Estimates, from a fitted model

Each compound, then its ML-estimated band gap energy [eV]
Ca3Nb5NO14, 2.92
MgCu2SiTe4, 1.67
Zn2TeI2O3, 3.50
Cd2Bi0.6In0.4VO6, 2.71
CdSn0.96Ge0.04As2, 0.26
orthorhombic GeBiSe (#52), 0.37
Ho0.3Dy0.7FeO3, 1.94
Na3SCl (Pm-3m), 3.86
Y0.92N0.08I3, 3.05
La0.28Bi1.72S3, 0.92
Mn3In4Ru3Se18, 0.82
trigonal Hf0.04Zr0.96Se2 (#164), 1.10
Hf3GeO8, 5.67
MgLaBrO2, 5.52
PdS0.15Se1.85 (Pbca), 0.60
Cd2Mg3In2S4Se4, 2.53